Machine-learning estimates, not calculations

cubic LaS(100)/WC-type MoP(0001) junction / estimated r2SCAN+rVV10 / W_sep 2.67 J m-2
P21/m MoTe2(001) on R-3m SrNiF6(10-10) / estimated r2SCAN+rVV10 (remark: this method failed a lab check: work of separation) / W_sep 0.5 J m-2
Im-3m Mo(100) on P63/mmc Sr(0001) / estimated r2SCAN+rVV10 / W_sep 1.72 J m-2
orthorhombic FeAl₃Si₂(100)/tetragonal TaMoN(001) junction / estimated r2SCAN+rVV10 / W_sep 1.52 J m-2
rhombohedral MgAl₂Se₄(0001)/antifluorite Mg₂Si(111) junction / estimated r2SCAN+rVV10 / W_sep 0.29 J m-2
I-42m Cu2HgSiTe4(001) on Fm-3m SrS(100) / estimated r2SCAN+rVV10 / W_sep 0.64 J m-2
cubic ScS(100)/tetragonal ZnP₂(001) junction / estimated r2SCAN+rVV10 (remark: this method failed a lab check: work of separation) / W_sep 0.65 J m-2
cubic LaN(100)/cubic Cu₃NbS₄(110) junction / estimated r2SCAN+rVV10 / W_sep 1.03 J m-2